Estimated by a model fitted to DFT

[ML-predicted HSE06] monoclinic HfO2 (space group P21/c), vacancy of Hf next to interstitial O: binding energy (positive if they attract) (between neutral defects) = 1.94 eV
[ML-HSE06] gallium nitride (GaN), vanadium interstitial neighboring a carbon-for-gallium substitution: binding energy (positive if they attract) (between neutral defects) = 2.49 eV
[ML-r2SCAN] calcium fluoride (CaF2) (space group Fm-3m, cubic), vacancy-assisted diffusion of substitutional hafnium on calcium sites, fluorite-type, charge state -2: migration barrier = 2.52 eV
[surrogate HSE06] cuprite cuprous oxide, carbon–carbon defect pair (C_{i}–C_{i}): binding energy (positive if they attract) (C_i(0) + C_i(0) → C_i–C_i(0)) = 3.27 eV
[estimated HSE06] gallium oxide (Ga2O3) (space group C2/m, monoclinic), migration of the gold interstitial, β-phase, charge state +3: migration barrier = 1.13 eV
[ML-HSE06] monoclinic zirconia, vacancy–sulfur defect pair (V_{Zr}–S_{O}) (remark: shallow levels aren't counted): transition level above valence band (-2/-4) = 3.21 eV
[ML-predicted r2SCAN] zinc sulfide (ZnS) (space group F-43m, cubic), vacancy-assisted diffusion of substitutional lutetium on zinc sites, zinc-blende, charge state -1: migration barrier = 1.56 eV
[estimated HSE06] alpha-quartz silica (space group P3_221, trigonal), zirconium–silver defect pair (Zr_{Si}–Ag_{Si}) (remark: shallow levels aren't counted): transition level above valence band (0/-1) = 1.66 eV
[estimated HSE06] HfSiO4 (space group I41/amd), N migration by the interstitial mechanism, zircon-type, charge -1: migration barrier = 1.32 eV
[estimated HSE06] zinc oxide (ZnO), iron–iron defect pair (Fe_{i}–Fe_{Zn}): binding energy (positive if they attract) (Fe_Zn(0) + Fe_i(+1) → Fe_Zn–Fe_i(+1)) = 0.54 eV
[ML-estimated HSE06] aluminum arsenide (AlAs), nitrogen–vacancy defect pair (N_{i}–V_{As}): binding energy (positive if they attract) (v_As(+1) + N_i(+1) → v_As–N_i(+2)) = 2.1 eV
[ML-estimated HSE06] 2H-tungsten diselenide, aluminum–aluminum defect pair (Al_{W}–Al_{W}) (remark: shallow levels aren't counted): transition level above valence band (-2/-3) = 0.95 eV
[estimated HSE06] corundum (alumina), manganese–chlorine defect pair (Mn_{i}–Cl_{O}): binding energy (positive if they attract) (Cl_O(-1) + Mn_i(-1) → Cl_O–Mn_i(-2)) = 0.65 eV
[ML-estimated HSE06] tetragonal strontium titanate, chromium–silicon defect pair (Cr_{i}–Si_{Ti}) (remark: shallow levels aren't counted): transition level above valence band (+2/+1) = 2.14 eV
[ML-HSE06] MgO (space group Fm-3m), Re migration by the interstitial mechanism, rock-salt, charge +3: migration barrier = 1.87 eV
[ML-predicted HSE06] h-boron nitride (space group P6_3/mmc, hexagonal), indium–beryllium defect pair (In_{B}–Be_{B}) (remark: shallow levels aren't counted): transition level above valence band (0/-1) = 1.75 eV
[ML-estimated HSE06] C (space group Fd-3m), Ba on C's site next to Si on C's site: binding energy (positive if they attract) (Ba_C(+1) + Si_C(0) → Ba_C–Si_C(+1)) = 1.31 eV
[ML-HSE06] disilicon dinitride oxide (Si2N2O) (space group Cmc2_1, orthorhombic), lithium–iron defect pair (Li_{Si}–Fe_{Si}): binding energy (positive if they attract) (Fe_Si(-1) + Li_Si(-2) → Fe_Si–Li_Si(-3)) = -0.64 eV
[ML-estimated HSE06] alpha-tin monoxide (space group P4/nmm, tetragonal), titanium–titanium defect pair (Ti_{Sn}–Ti_{Sn}): binding energy (positive if they attract) (Ti_Sn(0) + Ti_Sn(0) → Ti_Sn–Ti_Sn(0)) = -0.01 eV
[ML-HSE06] bixbyite indium oxide, strontium–molybdenum defect pair (Sr_{In}–Mo_{In}): binding energy (positive if they attract) (between neutral defects) = 2.66 eV
[ML-estimated HSE06] silicon (Si), carbon–vacancy defect pair (C_{i}–V_{Si}) (remark: shallow levels aren't counted): transition level above valence band (+1/0) = 0.27 eV
[surrogate r2SCAN] beryllium oxide (BeO) (space group P6_3mc, hexagonal), vacancy-assisted diffusion of substitutional tungsten on beryllium sites, wurtzite, charge state +2: migration barrier = 2.96 eV
[estimated HSE06] ZrSiO4 (space group I41/amd), Ag on Zr's site next to Ag on Zr's site (remark: shallow levels aren't counted): transition level above valence band (-5/-6) = 2.94 eV
[ML-predicted HSE06] CuAu-type InGaAs2, nickel–zinc defect pair (Ni_{i}–Zn_{Ga}), alloy in an ordered configuration (remark: shallow levels aren't counted): transition level below conduction band (0/-1) = 0.18 eV